Estimates, from a fitted model

ML-estimated band-gap energy [electron volts]:
tin chloride (Sn₀.₀₅Cl₀.₉₅): 2.95
titanium barium bromide (Ti₀.₉₄Ba₀.₀₆Br₄): 2.85
rubidium indium sodium sulfide (Rb₂In₃NaS₆): 3.02
iron scandium fluoride (FeScF₆): 4.48
La₂₀Mo₁₁.₇₂W₀.₂₈Cl₄O₆₃: 3.09
K₉Pr₃Si₁₂O₃₂F₂ (P-1): 6.59
Rb3Sm(AsS4)2: 2.25
Cd₀.₅In₂.₂₅Ag₀.₂₅Se₀.₀₁Te₃.₉₉: 0.75
CaHf0.95Si0.05N2: 2.14
InSb0.26As0.74: 0.20
MgAlGaTeSe₃: 2.85
RbPr₁.₆Ce₀.₄CuSe₄: 1.37
holmium tantalum niobium oxide (HoTa₀.₀₅Nb₀.₉₅O₄): 4.86
KAlTe2: 2.66
copper indium chloride (CuInCl₄): 2.97
Ba4AlAgSe6: 2.65
aluminum barium sulfide (Al₂BaS₄): 5.01
BeCr₃C₁₂Cl₃O₁₆: 3.31
rubidium titanium nitride (Rb₂TiN₂): 1.98
Pb₂Sn₄O₉F₂: 3.44
TiPtGe₀.₉₉P₀.₀₁ (F-43m): 1.47
Lu₂Ga₂Ag₂Te₃S₄: 1.60
BaGa₂Ge₀.₀₈Si₀.₉₂S₆: 3.67
Si₀.₉₈Sn₀.₀₂C: 2.64
BiBr₀.₅₇I₀.₄₃: 0.15
Sb₀.₂₇Bi₁.₆₈Se₀.₀₆S₂.₉₉: 1.23
cadmium mercury sulfide (Cd₀.₈₅Hg₀.₁₅S): 1.93
P₀.₄H₈Au₀.₆C₂S₂BrN₄: 2.79
FeTa2NO5: 1.62
Ca3Fe1.67Ni0.33O6: 2.22
Si₄.₉₅Ge₀.₀₅H₇: 3.20
CsEr2Cu2.76Ag0.24Se5: 1.65